# Estimates from a network trained on simulations for materials that may not exist (not calculations)

Formula; Space group; Case; Functional; Migration barrier [eV]
Sr2HfZrP4; Cm; Sr migration by the vacancy mechanism, path: the easiest; ML-r²SCAN+rVV10 on a learned potential's paths; 1.26
Au3(NO3)2(N3); Cmc2_1, orthorhombic; gold diffusion via vacancies, ion charge: 1, path: the easiest; ML-HSE06 on a learned potential's paths; 0.87
In11Co2Pd2; P4bm, tetragonal; interstitial indium (In_i) diffusion, path: the easiest; ML-r²SCAN on a learned potential's paths; 0.38
CuO; P63mc; O migration by the vacancy mechanism, charge: -2, path: the easiest; ML-r²SCAN on a learned potential's paths; 1.05